Values estimated by a neural network for real and hypothetical materials (not calculations):

[ML-r2SCAN] Zr2TiW12C15 in #65: formation energy = -0.24 eV per atom
[ML-r2SCAN and HSE06] Cr3Cd3SiW3O20 in #143: static dielectric constant κ = 16.5
[ML-HSE06] Sr2PdSnO6 in #14, palladium antisite on the tin site (remark: further charges may be stable): trap level Et − Ev (0/−1) = 1.78 eV
[ML-HSE06] K2LiAlH6 in #166, samarium at the potassium position (remark: further charges may be stable; 4f levels left out): trap level Et − Ev (+1/0) = 3.27 eV